melt-quenched amorphous Mg–Si–La–O (18.6 at.% Mg, 11.6 at.% Si, 11.2 at.% La and 58.6 at.% O)
functional: ML-HSE
remark: a learned potential made the glass
predicted gap with tail states: 5.32 eV

amorphous Ba45Si39Ti16 oxide
functional: ML-HSE
remark: a learned potential made the glass
predicted gap with tail states: 4.86 eV

melt-quenched amorphous La–Ti–Si–O (16.6 at.% La, 11.2 at.% Ti, 8.3 at.% Si and 63.9 at.% O)
functional: ML-r²SCAN
remark: a learned potential made the glass
predicted gap with tail states: 3.60 eV

melt-quenched amorphous Y–Si–Ti–O (23.9 at.% Y, 11.9 at.% Si, 1.5 at.% Ti and 62.7 at.% O)
functional: ML-r²SCAN
remark: a learned potential made the glass
predicted gap with tail states: 3.88 eV

amorphous Sb60Al34Ti6 oxide
functional: ML-r²SCAN
remark: a learned potential made the glass
predicted gap with tail states: 2.71 eV

melt-quenched amorphous La–Si–Ti–O–N (18.1 at.% La, 17.7 at.% Si, 1.9 at.% Ti, 54.2 at.% O and 8.1 at.% N)
functional: ML-HSE
remark: a learned potential made the glass
predicted gap with tail states: 4.39 eV

melt-quenched amorphous SiSbTeSe (atomic ratio Si:Sb:Te:Se = 30:4:13:53)
functional: ML-r2SCAN+D3
remark: a learned potential made the glass
predicted gap without tail states: 2.00 eV

amorphous Si79Ta13Ti8 oxynitride with 39% N
functional: ML-HSE
remark: a learned potential made the glass
predicted gap with tail states: 3.11 eV

amorphous S80Y15Sc5 oxynitride with 20% N
functional: ML-HSE
remark: a learned potential made the glass
predicted gap with tail states: 4.47 eV

melt-quenched amorphous Si–Al–Hf–O–N (24.4 at.% Si, 8.6 at.% Al, 4.5 at.% Hf, 45.6 at.% O and 16.9 at.% N)
functional: ML-HSE
remark: a learned potential made the glass
predicted gap with tail states: 4.31 eV

melt-quenched amorphous Si–Y–Ti–O–N (19.6 at.% Si, 18 at.% Y, 2.4 at.% Ti, 37.8 at.% O and 22.2 at.% N)
functional: ML-HSE
remark: a learned potential made the glass
predicted gap with tail states: 3.62 eV

amorphous Al50Si38Sc12 oxide
functional: ML-HSE
remark: a learned potential made the glass
predicted gap with tail states: 5.59 eV

melt-quenched amorphous Si–Al–Sr–O–N (27.7 at.% Si, 7.7 at.% Al, 3.1 at.% Sr, 44.3 at.% O and 17.2 at.% N)
functional: ML-HSE
remark: a learned potential made the glass
predicted gap with tail states: 4.64 eV

melt-quenched amorphous Ta–Sc–Al–Y–O (13.5 at.% Ta, 12.1 at.% Sc, 5.5 at.% Al, 3.5 at.% Y and 65.4 at.% O)
functional: ML-r²SCAN
remark: a learned potential made the glass
predicted gap with tail states: 3.91 eV

melt-quenched amorphous SiSbSe (atomic ratio Si:Sb:Se = 15:32:53)
functional: ML-HSE
remark: a learned potential made the glass
predicted gap without tail states: 1.96 eV

amorphous Si43Au39Sr18 oxynitride with 13% N
functional: ML-HSE
remark: a learned potential made the glass
predicted gap with tail states: 3.45 eV

melt-quenched amorphous Si–Al–La–O–N (19.9 at.% Si, 18.7 at.% Al, 2 at.% La, 36.2 at.% O and 23.1 at.% N)
functional: ML-HSE
remark: a learned potential made the glass
predicted gap with tail states: 4.27 eV

melt-quenched amorphous Si–Ta–Sr–O–N (18.8 at.% Si, 13.3 at.% Ta, 4.8 at.% Sr, 37.8 at.% O and 25.2 at.% N)
functional: ML-HSE
remark: a learned potential made the glass
predicted gap with tail states: 3.41 eV

amorphous As17Te58Se25
functional: ML-r2SCAN+D3
remark: a learned potential made the glass
predicted gap without tail states: 1.03 eV

melt-quenched amorphous GeSbS (atomic ratio Ge:Sb:S = 18:6:76)
functional: ML-r2SCAN+D3
remark: a learned potential made the glass
predicted gap without tail states: 2.25 eV

melt-quenched amorphous Si–La–Y–O–N (31.4 at.% Si, 2.5 at.% La, 2.2 at.% Y, 51.7 at.% O and 12.1 at.% N)
functional: ML-HSE
remark: a learned potential made the glass
predicted gap with tail states: 4.75 eV

melt-quenched amorphous GeSiAsTeSe (atomic ratio Ge:Si:As:Te:Se = 13:20:30:31:6)
functional: ML-r2SCAN+D3
remark: a learned potential made the glass
predicted gap without tail states: 1.24 eV

melt-quenched amorphous Si–Ta–La–O–N (20.7 at.% Si, 12.5 at.% Ta, 2.5 at.% La, 39.8 at.% O and 24.4 at.% N)
functional: ML-r²SCAN
remark: a learned potential made the glass
predicted gap with tail states: 2.48 eV

melt-quenched amorphous GaSbTeSe (atomic ratio Ga:Sb:Te:Se = 17:9:21:53)
functional: ML-r2SCAN+D3
remark: a learned potential made the glass
predicted gap without tail states: 1.14 eV